Compound & Space group & Method & Resistivity times mean free path along worst axis [×10⁻¹⁶ Ω m²] \\
\hline
monoclinic AgNb3 & P2_1/m & ML-r2SCAN & 14.5 \\
orthorhombic Sn2Al3Sr3 & Cmcm & ML-r2SCAN & 103 \\
orthorhombic WRu3Pd3Mo8Ac3 & Pmmm & ML-r2SCAN & 37.3 \\
In4As9OsPd15Rh3 & Imma & ML-r2SCAN+rVV10 & 41.7 \\
orthorhombic Rh2CrTi3 & Cmmm & ML-r2SCAN & 27.5 \\
La6CoAu2 & P21/c & ML-r2SCAN & 35.8 \\
trigonal Pd2FeMg6 & P-3m1 & ML-r2SCAN & 18.2 \\
tetragonal Co4La8Ba & I4/m & ML-r2SCAN & 37.3 \\
orthorhombic OsTbB2 & Pnma & ML-r2SCAN & 39.9 \\
hexagonal OsUC3 & P6_3/mmc & ML-r2SCAN & 45.1 \\
monoclinic NiPt5 & C2/m & ML-r2SCAN & 8.3 \\
tetragonal AlPt14Si & P4/mmm & ML-r2SCAN & 9.5 \\